Estimated by a model fitted to DFT

formula, space group, case, theory, remark, result
wurtzite AlN, No. 186, As-Ca pair (As_N–Ca_Al), ML-estimated HSE06, shallow levels aren't counted, transition level above valence band (+2/+1) 1.21 eV
α-Al2O3, -, Ta-H pair (Ta_Al–H_i), surrogate HSE06, shallow levels aren't counted, transition level above valence band (+3/+1) 3.77 eV
diamond (C), -, Be-Sc pair (Be_C–Sc_C), ML-predicted HSE06, shallow levels aren't counted, transition level above valence band (-1/-2) 4.97 eV
wurtzite GaN, -, Y-N pair (Y_Ga–N_i), ML-predicted HSE06, shallow levels aren't counted, transition level above valence band (+2/+1) 0.46 eV
4H-SiC, -, As-Te pair (As_Si–Te_Si), estimated HSE06, shallow levels aren't counted, transition level above valence band (+1/0) 3.08 eV
2H-WS2, P63/mmc, interstitial H next to interstitial Mn, surrogate HSE06, shallow levels aren't counted, transition level above valence band (+1/0) 1.04 eV
wurtzite ZnO, -, Cl-Zn pair (Cl_O–Zn_i), ML-HSE06, shallow levels aren't counted, transition level above valence band (+3/+1) 2.31 eV
zinc-blende GaAs, F-43m, Cl on As's site next to interstitial Co, ML-estimated HSE06, shallow levels aren't counted, transition level above valence band (+3/+1) 0.5 eV
zinc-blende InP, F-43m, interstitial C next to interstitial P, ML-estimated HSE06, shallow levels aren't counted, transition level above valence band (0/-1) 1.29 eV
cubic ZnS, -, Si-Zr pair (Si_S–Zr_Zn), estimated HSE06, shallow levels aren't counted, transition level above valence band (0/-1) 3.21 eV
InGaZnO4, P2/m, "K on In's site next to Sr on In's site, an ordered alloy", ML-HSE06, shallow levels aren't counted, transition level above valence band (-2/-3) 1.53 eV
alpha-SnO, -, As-Lu pair (As_O–Lu_Sn), ML-predicted HSE06, shallow levels aren't counted, transition level above valence band (-1/-2) 0.52 eV
polar orthorhombic HfO2, No. 29, La-Se pair (La_Hf–Se_O), estimated HSE06, shallow levels aren't counted, transition level above valence band (-1/-2) 5.82 eV
Ge-I, -, Al-Mg pair (Al_Ge–Mg_Ge), ML-predicted HSE06, shallow levels aren't counted, transition level above valence band (-2/-3) 0.57 eV
β-Si3N4, -, Mg-Cr pair (Mg_Si–Cr_i), surrogate HSE06, shallow levels aren't counted, transition level above valence band (-1/-2) 4.9 eV
monoclinic Ga2O3, -, Li-Sb pair (Li_Ga–Sb_Ga), ML-HSE06, shallow levels aren't counted, transition level above valence band (+2/+1) 0.71 eV